Within ML-r²SCAN, Co1 Ho1 Si2 in I4mm is found to have a universal anisotropy index A^U of 0.105. Cu4 Pd1 S5 in P4/mmm was studied in ML-r²SCAN, where its universal anisotropy index A^U equals 1.48. Within ML-r²SCAN, C1 Ti3 Zn2 in P4₁32 is found to have a universal anisotropy index A^U of 0.059. Within ML-r²SCAN, Ag6 F12 Rh1 in R3̄ is found to have a universal anisotropy index A^U of 0.30. Within ML-r²SCAN, Co9Si4B2 in I-42m is found to have a universal anisotropy index A^U of 0.128. Within ML-r²SCAN, MnPd4 in Pbca is found to have a universal anisotropy index A^U of 0.95. Within ML-r²SCAN, Sr3Zn3NiIr3Rh in P-43m is found to have a universal anisotropy index A^U of 0.74. Within ML-r²SCAN, Sr2N2In3 in C2/m is found to have a universal anisotropy index A^U of 0.69. Ge11 H8 N2 S1 in P2₁ was studied in ML-r2SCAN+rVV10, where its universal anisotropy index A^U equals 1.23. Within ML-r²SCAN, Ce3 La2 N6 Y1 in C2/m is found to have a universal anisotropy index A^U of 0.037. B2 O8 Sr4 in P1̄ was studied in ML-r²SCAN, where its universal anisotropy index A^U equals 1.88. Within ML-r2SCAN+rVV10, TlReO4 in Pbcn is found to have a universal anisotropy index A^U of 1.32. Au1 Tm1 V1 in P4mm was studied in ML-r²SCAN, where its universal anisotropy index A^U equals 0.57. Within ML-r²SCAN, Ca2Au2Si3 in C2/m is found to have a universal anisotropy index A^U of 0.63. Ge4 La3 Pd2 in C2/m was studied in ML-r²SCAN, where its universal anisotropy index A^U equals 0.243. Within ML-r²SCAN, Cd1 K1 O4 P1 in Cmce is found to have a universal anisotropy index A^U of 0.63.